# Values estimated by a neural network for real and hypothetical materials (not calculations)

La3Si2O7Cl3 [P21, monoclinic] by ML-r²SCAN -> bulk over shear modulus 1.96
Pt3CrC2 [Cmmm] by ML-r²SCAN -> reflectance (450 nm) 50.6 %
Sn (100)/WSi-terminated W5Si3 (110) (W5Si3 structure) stack by ML-r2SCAN+rVV10 (remark: this method failed a lab check) -> work of adhesion (at most twice the metal's surface energy) 1.17 J/m²
CuAu (101)/SrSnO3 (001) (orthorhombic perovskite structure) stack by ML-r2SCAN+rVV10 -> spacing 1.74 Å
LiCuHgSiSe4 [I-4], at 300 K by ML-r²SCAN -> frequency below which heat is carried (90%) 73.4 cm-1
LiH3AsO3F [P21/c, monoclinic] by ML-r²SCAN -> vibrational free energy (600 K) 49 meV/atom
Cs2PdI3F [Amm2, orthorhombic] by ML-r2SCAN+rVV10 -> electron mass (along c) 1.01 m_e
Ag2AsS5 [Cm, monoclinic] by ML-r2SCAN+rVV10 -> lowest plasma frequency 0.59 eV
Ca4Co4AgSn3Pt2 [I4/mmm, tetragonal] by ML-r²SCAN -> elastic constant (C12) 43 GPa
C16H32CoN2O16P4 [P-1, triclinic], at 300 K by ML-r²SCAN -> frequency below which heat is carried (50%) 48.2 cm-1
ZnGaO(PO4) [Cc, monoclinic] by ML-r2SCAN+U and HSE06 -> largest shear thickness coupling k2 8.3 %
VPd15Ge4 [P4/mmm, tetragonal] by ML-r²SCAN -> unscreened plasma energy of free electrons 2.24 eV
Sc2CuMn8 [P4/mmm] by ML-r²SCAN -> Young's modulus 118 GPa
Hg2CdS3 [P3m1, trigonal] by ML-r²SCAN -> largest shear thickness coupling k2 7.6 %
MgLa2Ir4O12 [Cc, monoclinic] by ML-HSE06 -> lead of parallel spins over the best other order -3 meV per magnetic atom
Ca2Ag3ZnSn4 [P-4m2, tetragonal] by ML-r²SCAN -> absorption of a small sphere in water (700 to 1350 nm) 7.45 μm²/μm³